Machine-learning estimates for possibly hypothetical materials (not first-principles results).

ML-r2SCAN meta-GGA predicts that a-Sr₁₃Ge₃₀Te₅₇ (at.%) (remark: a learned potential made the glass) has a total dielectric constant (electronic + ionic) of 24.9.
ML-r2SCAN meta-GGA gives a-Ge₀.₂₄Si₀.₀₈Se₀.₂₅S₀.₄₃ (remark: a learned potential made the glass) a total dielectric constant (electronic + ionic) of 6.21.
ML-r2SCAN meta-GGA gives amorphous Al80Sr15Si5 oxynitride with 45% N (remark: a learned potential made the glass) a total dielectric constant (electronic + ionic) of 10.1.
ML-r2SCAN meta-GGA predicts that amorphous silicon hafnium oxynitride (Hf/(Si+Hf) = 0.12, N/(N+O) = 0.43) (remark: a learned potential made the glass) has a total dielectric constant (electronic + ionic) of 7.18.
ML-r2SCAN meta-GGA predicts that a-Sn₀.₁₂Ge₀.₁₂Se₀.₇₆ (remark: a learned potential made the glass) has a total dielectric constant (electronic + ionic) of 10.1.
ML-r2SCAN meta-GGA predicts that amorphous Sb70B30 oxide (remark: a learned potential made the glass) has a total dielectric constant (electronic + ionic) of 12.6.
ML-r2SCAN meta-GGA gives a-(HfO₂)₀.₇₄₆(Y₂O₃)₀.₁₃(TiO₂)₀.₁₂₄ (remark: a learned potential made the glass) a total dielectric constant (electronic + ionic) of 20.1.
ML-r2SCAN meta-GGA predicts that a-Hf₀.₂₆Ge₀.₄₄Se₀.₃ (remark: a learned potential made the glass) has a total dielectric constant (electronic + ionic) of 21.0.
ML-r2SCAN meta-GGA gives amorphous Y88Hf12 oxide (remark: a learned potential made the glass) a total dielectric constant (electronic + ionic) of 18.7.
ML-r2SCAN meta-GGA predicts that a-Si₀.₃₇Sb₀.₂₄Te₀.₃₉ (remark: a learned potential made the glass) has a total dielectric constant (electronic + ionic) of 19.1.
ML-r2SCAN meta-GGA gives a-Zr₀.₄₂Hf₀.₂₆Y₀.₂₄Ti₀.₀₈O₁.₈₈ (remark: a learned potential made the glass) a total dielectric constant (electronic + ionic) of 21.8.
ML-r2SCAN meta-GGA gives amorphous La52Zr21Mg19N8 oxide (remark: a learned potential made the glass) a total dielectric constant (electronic + ionic) of 23.1.
ML-r2SCAN meta-GGA gives amorphous silicon aluminum lanthanum oxynitride (Al/(Si+Al+La) = 0.36, La/(Si+Al+La) = 0.15, N/(N+O) = 0.15) (remark: a learned potential made the glass) a total dielectric constant (electronic + ionic) of 9.2.
ML-r2SCAN meta-GGA gives a-Si₀.₆₃B₀.₁₄Al₀.₁₄Ti₀.₀₉O₁.₈₆ (remark: a learned potential made the glass) a total dielectric constant (electronic + ionic) of 4.63.
ML-r2SCAN meta-GGA predicts that amorphous hafnium aluminum lanthanum yttrium oxynitride (Al/(Hf+Al+La+Y) = 0.17, La/(Hf+Al+La+Y) = 0.09, Y/(Hf+Al+La+Y) = 0.08, N/(N+O) = 0.24) (remark: a learned potential made the glass) has a total dielectric constant (electronic + ionic) of 20.2.
ML-r2SCAN meta-GGA gives a-In₀.₄₆Zn₀.₃₉Ga₀.₁₅O₁.₃₁ (remark: a learned potential made the glass) a total dielectric constant (electronic + ionic) of 14.4.
ML-r2SCAN meta-GGA predicts that a-Ta₀.₄₅Ti₀.₃₆Al₀.₁₉O₂.₁₃ (remark: a learned potential made the glass) has a total dielectric constant (electronic + ionic) of 18.8.
ML-r2SCAN meta-GGA predicts that a-Ta₀.₅₉Zn₀.₂₆Nb₀.₁₅O₂.₁₁ (remark: a learned potential made the glass) has a total dielectric constant (electronic + ionic) of 18.8.
ML-r2SCAN meta-GGA gives a-Hf₀.₃₅La₀.₃₄Ca₀.₃₁O₁.₅₂ (remark: a learned potential made the glass) a total dielectric constant (electronic + ionic) of 19.6.
ML-r2SCAN meta-GGA gives a-Ge₀.₃₄Si₀.₀₅Se₀.₆₁ (remark: a learned potential made the glass) a total dielectric constant (electronic + ionic) of 11.5.
ML-r2SCAN meta-GGA gives amorphous hafnium calcium oxynitride (Ca/(Hf+Ca) = 0.37, N/(N+O) = 0.43) (remark: a learned potential made the glass) a total dielectric constant (electronic + ionic) of 18.9.
ML-r2SCAN meta-GGA gives amorphous Si47Al31B22 oxynitride with 31% N (remark: a learned potential made the glass) a total dielectric constant (electronic + ionic) of 6.17.
ML-r2SCAN meta-GGA gives amorphous Si57Zr30Fe13 oxide (remark: a learned potential made the glass) a total dielectric constant (electronic + ionic) of 8.1.
ML-r2SCAN meta-GGA gives amorphous As41Ga29S21Se9 (remark: a learned potential made the glass) a total dielectric constant (electronic + ionic) of 13.4.